Every entry in this file is a machine-learned estimate of what the listed functional would return, not a calculated or measured result. Some random noise has been added.

Applied to the defect formed when a vacancy left by a missing Si atom captures a single C interstitial in SiGe, ordered as zinc blende (the real alloy is random), ML-predicted HSE06 gives the neutral-state binding energy as 2.9 eV.
The short answer is that the ML-predicted HSE06 binding energy (drop in energy from two distant neutral defects to one neutral pair) for Al occupying one Si site and one S atom in an interstitial position side by side in SiGe is 0.87 eV.
Our ML-predicted HSE06 estimate of the pair stabilization energy (energy saved by combining two neutral defects into a neutral complex) for an interstitial Sc atom and the Mn_Si substitutional defect side by side in SiGe, ordered as zinc blende (the real alloy is random) is 2.2 eV.
Checked the ML-predicted HSE06 pair binding energy (neutral charge states, negative if unbound) for a defect pair in germanium with W on a host lattice site next to W at a site normally held by Ge and got 1.7 eV.
For an interstitial N atom attached to a vacant site bordered by three S in substitutional positions in germanium (remark: all defects neutral), ML-predicted HSE06 gives the interstitial trapping energy as about 1.83 eV.
For the nearest-neighbour configuration of Ta substituting for Ge and Al at an interstitial site in SiGe (F-43m), the ML-predicted HSE06 pair binding energy (energy of the isolated neutral defects minus that of the neutral pair) is about 1.50 eV.
If you need the binding energy (neutral pair relative to its separate neutral parts, positive if bound) for Cd on the Si sublattice paired with Ba at a site normally held by Ge at nearest-neighbour distance in SiGe, ML-predicted HSE06 gives 1.76 eV.
The ML-predicted HSE06 functional places the defect-pair binding energy for a complex of a single vacancy and Be on the Ge sublattice at nearest-neighbour separation in germanium (remark: all defects neutral) at 0.5 eV.
If ML-predicted HSE06 is used for an extra Ru atom between lattice sites in the first coordination shell of a single Ni interstitial in silicon, the resulting pairing energy (isolated neutral defects minus neutral pair, positive if bound) is about 1.0 eV.
Evaluating the incremental interstitial binding energy for the Zn interstitial held at the vacancy-dopant cluster AlV in Ge (Fd-3m) (remark: all defects neutral) with ML-predicted HSE06 gives 3.7 eV.
The ML-predicted HSE06 data give the interstitial-to-cluster binding energy for a monovacancy with four P substituted in its first shell in Si with the C_i defect attached (remark: all defects neutral) as 0.80 eV.
In ML-predicted HSE06, the pair binding strength (energy by which the neutral pair lies below its separate neutral constituents) associated with Ga on the Si sublattice with the Mg-on-Si substitution as its nearest neighbour in SiGe, ordered as zinc blende (the real alloy is random) is about 0.4 eV.
For the Na_i defect trapped by a vacancy with two Ge on neighbouring lattice sites in Si (remark: all defects neutral), we find the ML-predicted HSE06 interstitial-to-cluster binding energy to be about 2.6 eV.
ML-predicted HSE06 predicts the incremental binding energy (separate cluster and interstitial minus the combined complex, all neutral) for Mo at an interstitial site added to a dopant-vacancy complex of composition Ga4V in silicon to be 2.06 eV.
When the Mn interstitial as a nearest neighbour of interstitial Na in SiGe (F-43m) is treated with ML-predicted HSE06, the binding energy (cost of moving the two defects far apart, all species neutral) is about 1.0 eV.
We report the ML-predicted HSE06 defect-pair binding energy (all species neutral, positive for attraction) for SiGe (F-43m) with an interstitial Ni atom sitting right next to an interstitial Au atom as about 1.0 eV.
Note that the ML-predicted HSE06 binding energy (separated minus paired, all defects neutral) for the nearest-neighbour configuration of one Cr atom in an interstitial position and Mg substituting for Si in SiGe (F-43m) is 1.77 eV.
The stepwise interstitial binding energy for the Cu interstitial trapped by the P3V cluster in Ge (remark: all defects neutral), according to ML-predicted HSE06, is about 3.86 eV.
